Machine-learning estimates, not calculations

When monoclinic TaTe2 (20-1) on hexagonal Ru7B3 (0001) is calculated with ML-predicted r2SCAN+rVV10, the work of separation is 2.41 J/m².
When Pb(111) on Mo-ended SrMoO3(001) (cubic perovskite structure) is calculated with ML-predicted r2SCAN+rVV10 (remark: this method has passed no lab check, and failed one on pairs that react), the work of separation is 0.98 J/m².
When cubic Si (111) on rhombohedral NaTmS2 (0001) is calculated with ML-predicted r2SCAN+rVV10, the work of separation is 0.93 J/m².
When Cu3Au-type NbIr3 (111) on α-Ti3AlC2 (0001) is calculated with ML-predicted r2SCAN+rVV10, the work of separation is 5.55 J/m².
When monoclinic Ir4Si5 (001) on rhombohedral RbHoS2 (0001) is calculated with ML-predicted r2SCAN+rVV10 (remark: this method failed a lab check: work of separation), the work of separation is 0.34 J/m².
We ran ML-predicted r2SCAN+rVV10 on face-centered cubic Ag (110) on orthorhombic perovskite BaTiO3 (010) (remark: this method failed a lab check: work of separation) and found that its work of separation is 0.9 J/m².
When tetragonal MoSi2 (110) on rhombohedral Tl2O (0001) is calculated with ML-predicted r2SCAN+rVV10 (remark: this method failed a lab check: work of separation), the work of separation is 0.96 J/m².
We ran ML-predicted r2SCAN+rVV10 on A15 Cr3Si (110) on orthorhombic ScSi (111) and found that its work of separation is 4.14 J/m².
When tetragonal Hf3Ge (110) on cubic GaAs (110) is calculated with ML-predicted r2SCAN+rVV10 (remark: this method failed a lab check: work of separation), the work of separation is 2.98 J/m².
We ran ML-predicted r2SCAN+rVV10 on P42/nmc HgI2(001) on F-43m YNiBi(100) and found that its work of separation is 1.33 J/m².
When orthorhombic Fe3Al2Si4 (010) on tetragonal Mo3B2 (110) is calculated with ML-predicted r2SCAN+rVV10, the work of separation is 4.16 J/m².
We ran ML-predicted r2SCAN+rVV10 on face-centered cubic Rh (100) on cubic MgPd (110) and found that its work of separation is 3.9 J/m².
When tetragonal CoPt (100) on orthorhombic Rh2O3 (100) is calculated with ML-predicted r2SCAN+rVV10 (remark: this method failed a lab check: work of separation), the work of separation is 2.79 J/m².
We ran ML-predicted r2SCAN+rVV10 on Pm-3m Ca3SnO(110) on Fm-3m PbF2(110) and found that its work of separation is 1.7 J/m².
We ran ML-predicted r2SCAN+rVV10 on Pm-3m ThTe(110) on Pm-3m TiRu(100) and found that its work of separation is 3.47 J/m².
We ran ML-predicted r2SCAN+rVV10 on cubic PtAl (111) on hexagonal InN (0001)B (remark: this method failed a lab check: work of separation) and found that its work of separation is 3.61 J/m².
When Fm-3m Co2FeAl(111) on Pm-3m Ni3Si(110) is calculated with ML-predicted r2SCAN+rVV10, the work of separation is 5.21 J/m².
When orthorhombic Cr3C2 (001) on tetragonal AlInAs2 (001) [zincblende (100)] is calculated with ML-predicted r2SCAN+rVV10 (remark: this method failed a lab check: work of separation), the work of separation is 2.08 J/m².
We ran ML-predicted r2SCAN+rVV10 on CsCl-type YAg (110) on cubic Laves phase YRh2 (111) and found that its work of separation is 2.82 J/m².
We ran ML-predicted r2SCAN+rVV10 on cubic TiC (100) on trigonal CdAs2O6 (10-10) (remark: this method failed a lab check: work of separation) and found that its work of separation is 2.06 J/m².
When cubic ZnAl2O4 (111) on monoclinic ScAl3N4 (010) [wurtzite (11-20)] is calculated with ML-predicted r2SCAN+rVV10, the work of separation is 2.69 J/m².
When R-3m PdCoO2(0001) on F-43m InP(110) is calculated with ML-predicted r2SCAN+rVV10 (remark: this method failed a lab check: work of separation), the work of separation is 3.25 J/m².
We ran ML-predicted r2SCAN+rVV10 on cubic LuRh2 (110) on monoclinic ZrS3 (001) (remark: this method failed a lab check: work of separation) and found that its work of separation is 2.09 J/m².
We ran ML-predicted r2SCAN+rVV10 on CrSi2-type TaGe2 (10-10) on rhombohedral KErS2 (10-14) (remark: this method failed a lab check: work of separation) and found that its work of separation is 1.12 J/m².